At the ML-r²SCAN level, Ca2NiCuGe (space group Imm2) shows a plasma frequency of 4.07 eV.
At the ML-r2SCAN+rVV10 level, CuTiSn$_{2}$Se$_{5}$ (space group Cmc2$_{1}$) shows a plasma frequency of 1.79 eV.